| formula | space group | method | average volume per atom [A^3/atom] |
|---|---|---|---|
| Gd3Mn4Cu3B6Ru2 | R-3, no. 148 | ML-DFT-r2SCAN | 12.9 |
| La7Zr7SnSO21 | C2, no. 5 | ML-r²SCAN+rVV10 | 14.8 |
| Ca2V2In3 | C2/m, no. 12 | ML-DFT-r2SCAN | 24.0 |
| Co6Bi3As6IrPd22 | P-6m2, no. 187 | ML-DFT-r2SCAN | 15.7 |